Machine-learning estimates for possibly hypothetical materials (not simulated directly).

β-AlGaO3–β-AlIn0.5Ga0.5O3 heterointerface, coherently strained to (001)-oriented β-Al0.75Ga1.25O3 by an ML model of a dielectric-dependent hybrid + spin-orbit coupling (remark: this method failed a lab check) → CBO (β-AlIn0.5Ga0.5O3 relative to β-AlGaO3) -0.90 eV